# Neural-network predictions for real and hypothetical materials (not first-principles results)

ML-r2SCAN+rVV10 gives ordered GaAs0.8P0.2 [P1] an ωLO,max at Γ of 363 cm-1.